Machine-learning estimates, not calculations

## 4H-SiC, nearest-neighbor Sr_C–N_C pair
ML-HSE results
remark: shallow levels aren't counted
transition level above valence band (+3/+2): 0.51 eV

## monoclinic Ga₂O₃, nearest-neighbor O_Ga–N_O pair
estimated HSE results
binding energy (positive if they attract) (N_O(+1) + O_Ga(+1) → N_O–O_Ga(+2)): 2.2 eV

## alpha-quartz SiO₂, nearest-neighbor Naᵢ–As_O pair
surrogate HSE results
remark: shallow levels aren't counted
transition level above valence band (+2/+1): 1.46 eV

## 2H-WSe₂ (space group P6₃/mmc), nearest-neighbor Crᵢ–Ti_W pair
ML-HSE results
binding energy (positive if they attract) (Fermi level at the conduction band's bottom): 1.17 eV

## rutile SnO2 (space group P42/mnm), Mg on Sn's site next to interstitial N
ML-predicted HSE results
binding energy (positive if they attract) (Mg_Sn(-2) + N_i(+1) → Mg_Sn–N_i(-1)): 1.81 eV

## h-BN, nearest-neighbor Hᵢ–As_B pair
ML-HSE results
binding energy (positive if they attract) (between neutral defects): 2.99 eV

## zincblende SiGe, nearest-neighbor Oᵢ–Sn_Si pair, long-range-ordered alloy
estimated HSE results
binding energy (positive if they attract) (between neutral defects): -0.04 eV

## ZnO, nearest-neighbor Fᵢ–Na_Zn pair
surrogate HSE results
binding energy (positive if they attract) (between neutral defects): 1.42 eV

## rutile GeO₂, nearest-neighbor Li_Ge–Al_Ge pair
ML-predicted HSE results
binding energy (positive if they attract) (Al_Ge(-1) + Li_Ge(-3) → Al_Ge–Li_Ge(-4)): -1.2 eV

## baddeleyite-type HfO₂, nearest-neighbor Oᵢ–Ba_Hf pair
surrogate HSE results
remark: shallow levels aren't counted
transition level above valence band (0/-2): 1.88 eV

## ordered ferroelectric HfZrO₄, Sᵢ diffusion, neutral
ML-predicted HSE results
migration barrier: 0.92 eV

## InGaAs2 (space group P-4m2), Co migration by the interstitial mechanism, ordered zinc-blende, charge 0
ML-estimated HSE results
migration barrier: 0.28 eV

## Si, complex of a vanadium interstitial and a Cl interstitial
ML-HSE results
binding energy (positive if they attract) (Fermi level at the valence band's top): 0.1 eV

## zincblende ZnS, nearest-neighbor Znᵢ–Lu_Zn pair
estimated HSE results
remark: shallow levels aren't counted
transition level above valence band (+3/+1): 1.73 eV

## wurtzite GaN (space group P63mc), As on N's site next to F on N's site
estimated HSE results
remark: shallow levels aren't counted
transition level above valence band (+2/0): 2.37 eV

## rhombohedral LaAlO₃, nearest-neighbor Mg_La–Ba_La pair
ML-predicted HSE results
binding energy (positive if they attract) (Ba_La(0) + Mg_La(+1) → Ba_La–Mg_La(+1)): 0.9 eV

## alpha-Al₂O₃ (space group R3̄c), nearest-neighbor Hᵢ–Cuᵢ pair
estimated HSE results
binding energy (positive if they attract) (Cu_i(+2) + H_i(+1) → Cu_i–H_i(+3)): -0.56 eV

## YF3 (space group Pnma), Ga migration by the interstitial mechanism, orthorhombic, charge +3
estimated r²SCAN results
migration barrier: 1.53 eV

## tetragonal SrTiO₃ (space group I4/mcm), nearest-neighbor N_O–As_Ti pair
ML-HSE results
binding energy (positive if they attract) (As_Ti(+1) + N_O(+3) → As_Ti–N_O(+4)): 0.52 eV

## bixbyite In₂O₃, nearest-neighbor Crᵢ–S_O pair
ML-HSE results
binding energy (positive if they attract) (S_O(0) + Cr_i(+1) → S_O–Cr_i(+1)): 0.19 eV

## zinc-blende InP (space group F-43m), Ge on In's site next to interstitial Mn
ML-estimated HSE results
binding energy (positive if they attract) (Ge_In(+1) + Mn_i(+1) → Ge_In–Mn_i(+2)): -0.19 eV

## hafnon (HfSiO₄), nearest-neighbor V_Si–Zn_Hf pair
estimated HSE results
remark: shallow levels aren't counted
transition level above valence band (-1/-2): 1.7 eV

## InGaZnO₄ (space group P2/m), nearest-neighbor W_In–Be_Ga pair, long-range-ordered alloy
ML-estimated HSE results
binding energy (positive if they attract) (Fermi level at mid-gap): 1.05 eV

## GaAs, nearest-neighbor Lu_Ga–Li_Ga pair
ML-estimated HSE results
binding energy (positive if they attract) (Fermi level at the conduction band's bottom): 0.06 eV